Estimates, from a fitted model

ML-estimated band gap [electron volts]
BeGeS3 is 3.2
LiC3H2S is 2.7
LiGe3P3 is 1.9
K0.8Na0.2PrZnTe3 is 1.7
Ba1.812H2.618Br0.75Cl0.25 is 3.1
Co1 O1 S1 Sr1 is 1.4
Ca2 S2 Sn1 Te2 is 1.3
P4/nmm CeOSb0.75Sc0.25Te2 is 0.35
In2 N4 Sr3 is 1.5
Ge1 I3 K1 is 1.8
Ce1 O1 S2 Sb1 is 1.0
K4CrTaO6 is 2.7
Rb2VCu0.96Ag0.04S4 is 1.8
K4(SiSe5)3 is 2.3
Ce2 Co1 Hf1 O6 is 2.1
GaSe0.18Te0.82 is 1.5
Ag2 Ba1 Cu1 Ge1 S5 is 2.1
As1 In1 S3 is 2.0
K0.9Cs0.1GdS2 is 3.8
NbSn0.7In0.3Ir is 0.55
Eu1 Ge1 Mg1 Se4 is 2.1
Ama2 SrLiPSe4 is 2.6
BaZrS1.1Se1.9 is 1.4
MnBiBrO2 is 2.4